A fitted model's guesses for known or invented materials (not simulated directly)

| Crystal | Space group | Case | Method | Remark | Result |
|---|---|---|---|---|---|
| TeV2O6 | P-1 | Va_Te^{0} defect, Te-rich limit | ML-DFT (r2SCAN) | - | energy of formation 2.24 eV |
| Sc6Mn21Hf26 | Fm-3m | - | ML-DFT (r2SCAN) | - | K0 89 GPa |
| PtFr2O2 | I4/mmm | - | ML-r2SCAN+rVV10 | - | electron effective mass m* 17.6 m0 |
| LuNbO4 | P2/c | Ti on Nb's site, in the growth that favours it most | ML-r2SCAN with HSE06 band edges | further charges may be stable | defect formation energy at mid-gap -0.40 eV |